ML-r²SCAN with HSE06 band edges predicts that a VPt<sub>2</sub>/InAlAs<sub>2</sub>(001) stack (remark: this method failed a lab check) has an electron injection barrier of 0.7 eV. ML-r²SCAN with HSE06 band edges gives a ReSi/3C-SiC(110) stack (remark: this method failed a lab check) an electron injection barrier of 0.6 eV. ML-r²SCAN with HSE06 band edges gives a VGe<sub>2</sub>/GaAs(001) stack (remark: this method failed a lab check) an electron injection barrier of 0.7 eV. ML-r²SCAN with HSE06 band edges predicts that a ScCo<sub>2</sub>/ZnO(0001) stack (remark: this method failed a lab check) has an electron injection barrier of -0.6 eV. ML-r²SCAN with HSE06 band edges predicts that a TaPt<sub>3</sub>/GaAs(001) stack (remark: this method failed a lab check) has an electron injection barrier of 0.6 eV. ML-r²SCAN with HSE06 band edges gives a TiRh<sub>3</sub>/Ga<sub>2</sub>AsP(001) stack (remark: this method failed a lab check) an electron injection barrier of 1.0 eV. ML-r²SCAN with HSE06 band edges gives a Ru<sub>2</sub>Si/Ge(001) stack (remark: this method failed a lab check) an electron injection barrier of 0.6 eV. ML-r²SCAN with HSE06 band edges predicts that a Pd<sub>2</sub>Si/3C-SiC(001) stack (remark: this method failed a lab check) has an electron injection barrier of 0.6 eV.